Estimated by a model fitted to DFT

With estimated r²SCAN+rVV10, we obtain for SrMg (110) on a TmAu (100) substrate a separation work of 2.1 J/m2.
With estimated r²SCAN+rVV10, we obtain for NbAu2 (10-10) on a Ho (10-11) substrate a separation work of 3.8 J/m2.
With estimated r²SCAN+rVV10, we obtain for TiO2 (101) [P42/mnm] on a CsICl2 (01-12) substrate a separation work of 0.4 J/m2.
Calculations on Al (100) on an YZn (100) substrate with estimated r²SCAN+rVV10 yield a separation work of 2.5 J/m2.